Estimated by a model fitted to DFT

Formula; Theory; Remark; Interfacial work of separation [J/m^2]
F-43m InSb(100) on Fddd Sc2Se3(001); ML-estimated r2SCAN+rVV10; -; 0.6
Cmcm NaAlF4(010) on R-3m B(11-20); ML-estimated r2SCAN+rVV10; -; 0.6
Pbcn V2C(010) on Fm-3m Au(111); ML-estimated r2SCAN+rVV10; -; 3.2
P4/nmm Ta2Se(001) on Pnnm PtGe2(010); ML-estimated r2SCAN+rVV10; -; 0.6
Re(0001)/tetragonal zirconia-type ZrO2(101) interface; ML-estimated r2SCAN+rVV10; this method failed a lab check: a work of adhesion's change between two substrates; 1.6
Sr(111)/YPO4(100) interface; ML-estimated r2SCAN+rVV10; this method failed a lab check: a work of adhesion's change between two substrates; 1
I41md NbP(001) on Pm-3m NbO(100); ML-estimated r2SCAN+rVV10; -; 3.9
P-6m2 ZrTe(10-10) on Fm-3m Co(111); ML-estimated r2SCAN+rVV10; -; 1.5
P21/c LaVO4(010) on R-3m MgAl2Se4(0001); ML-estimated r2SCAN+rVV10; -; 0.2
P6/mmm MgB2(10-11) on P42/mnm RuO2(110); ML-estimated r2SCAN+rVV10; -; 3.1
Pm-3m Sc3InN(110) on Fm-3m LaSe(100); ML-estimated r2SCAN+rVV10; -; 1.3
RuAl(110)/Ta-terminated Ta2N(10−11) interface; ML-estimated r2SCAN+rVV10; this method has passed no lab check, and failed one on pairs that react; 4.6
Pbam Ti9Se2(010) on Pm-3n Mo3Ge(100); ML-estimated r2SCAN+rVV10; -; 3.3
P4/nmm HfSiS(001) on P63/m Nb3Te4(10-10); ML-estimated r2SCAN+rVV10; -; 1.1
CoAl(110)/OsB2(110) interface; ML-estimated r2SCAN+rVV10; this method has passed no lab check, and failed one on pairs that react; 4.1
Fm-3m NaBr(100) on R-3m Ba2NF(01-12); ML-estimated r2SCAN+rVV10; -; 0.3
P21/m PbTi3O7(001) on Fm-3m Cs2TeCl6(111); ML-estimated r2SCAN+rVV10; -; 0.5
Os(0001)/MgF2(100) interface; ML-estimated r2SCAN+rVV10; this method failed a lab check: a work of adhesion's change between two substrates; 0.5
P4/mmm NbIr(110) on P6/mmm TiB2(10-12); ML-estimated r2SCAN+rVV10; -; 4.8
Na(110)/NbSi2(11−21) interface; ML-estimated r2SCAN+rVV10; this method has passed no lab check, and failed one on pairs that react; 1.3
P213 RhSi(110) on I-42d CuInS2(110); ML-estimated r2SCAN+rVV10; this method failed a lab check: work of separation; 1.2
R-3m Bi3Se4(0001) on I-42d CuAlTe2(110); ML-estimated r2SCAN+rVV10; this method failed a lab check: work of separation; 0.5
R-3m PtTe(0001) on Fm-3m Cs2GeF6(111); ML-estimated r2SCAN+rVV10; this method failed a lab check: work of separation; 0.2
Im-3m Na(110) on P6/mmm AlB2(10-12); ML-estimated r2SCAN+rVV10; -; 1.5
P-31m Ta2N(10-10) on R-3 MgTiO3(01-12); ML-estimated r2SCAN+rVV10; this method failed a lab check: work of separation; 3
P63/mmc Pm(0001) on P63mc Ru7B3(0001); ML-estimated r2SCAN+rVV10; -; 4.4
Fm-3m NaH(100) on R-3c IrF3(10-11); ML-estimated r2SCAN+rVV10; -; 2.4
Fm-3m Co2FeSi(111) on Pnma Pt2Ge3(100); ML-estimated r2SCAN+rVV10; -; 3.9
P63/mmc Mg(0001) on Fd-3m YNi2(100); ML-estimated r2SCAN+rVV10; -; 2.2
I4/mmm In(101) on Pnma AlO2H(100); ML-estimated r2SCAN+rVV10; this method failed a lab check: work of separation; 0.3
I4/mmm OsAl2(001) on Pnma YScO3(110); ML-estimated r2SCAN+rVV10; -; 1.6
Pm-3m LaPd3(100) on Fm-3m La(100); ML-estimated r2SCAN+rVV10; -; 3.4